Surrogate-model predictions

With ML-r2SCAN+rVV10, we obtain for Pnma MoGe2(001) on Pnma Ca2GeO4(101) (remark: this method failed a lab check: work of separation) a work of separation of 1.45 J/m².
With ML-r2SCAN+rVV10, we obtain for RuAl(111) (Pm-3m)/Ti3SiC2(0001) (P6_3/mmc) a work of separation of 6.21 J/m².
Calculations on Pbcn Mo2C(010) on P-31m Ta2N(0001) with ML-r2SCAN+rVV10 yield a work of separation of 5.6 J/m².
Calculations on YPt2(110) (Fd-3m)/LaGa2(0001) (P6/mmm) with ML-r2SCAN+rVV10 yield a work of separation of 3.05 J/m².
With ML-r2SCAN+rVV10, we obtain for Fm-3m Al(111) on P6/mmm AlB2(10-11) a work of separation of 1.83 J/m².
Calculations on Fm-3m Au(100) on Pm-3n Nb3Sn(100) with ML-r2SCAN+rVV10 yield a work of separation of 3.46 J/m².
With ML-r2SCAN+rVV10, we obtain for V3Si(100) (Pm-3n)/TiAl3(001) (I4/mmm) a work of separation of 3.81 J/m².
With ML-r2SCAN+rVV10, we obtain for I4/mcm TiSb2(101) on I-42d CuGaSe2(110) (remark: this method failed a lab check: work of separation) a work of separation of 1.02 J/m².